{"formula": "P2Se3 (diphosphorus triselenide)", "sg": "P2_1/c, No. 14", "case": "F on the Se site", "xc": "ML-HSE06", "remark": "further charges may be stable", "E_CBM - E(+1/0) [eV]": 1.3}
{"formula": "KErO2", "sg": "R-3m, No. 166", "case": "Ir on the O site", "xc": "ML-HSE06", "remark": "further charges may be stable; 4f levels left out", "E_CBM - E(+1/0) [eV]": 3.3}
{"formula": "Y2WO6 (yttrium oxytungstate)", "sg": "Pca2_1, No. 29", "case": "O interstitial", "xc": "ML-r2SCAN with HSE06 band edges", "remark": "further charges may be stable", "E_CBM - E(+1/0) [eV]": 3.3}
{"formula": "CdBe2Se3", "sg": "Fdd2", "case": "Al on Cd's site", "xc": "ML-HSE06", "remark": "further charges may be stable", "E_CBM - E(+1/0) [eV]": 0.4}
{"formula": "melilite-type Ba2MgGe2O7", "case": "N on the O site", "xc": "ML-HSE06", "remark": "further charges may be stable", "E_CBM - E(+1/0) [eV]": 4.7}
{"formula": "Ca2CdAs2", "sg": "Cm", "case": "interstitial Cd", "xc": "ML-r2SCAN+rVV10 with HSE06 band edges", "remark": "further charges may be stable", "E_CBM - E(+1/0) [eV]": 0.3}
{"formula": "Be2GeS4", "sg": "Pnma, No. 62", "case": "Al on the Be site", "xc": "ML-HSE06", "remark": "further charges may be stable", "E_CBM - E(+1/0) [eV]": 0.6}
{"formula": "NASICON-type SrZr4(PO4)6", "case": "Zr antisite on the Sr site", "xc": "ML-HSE06", "remark": "further charges may be stable", "E_CBM - E(+1/0) [eV]": 2.1}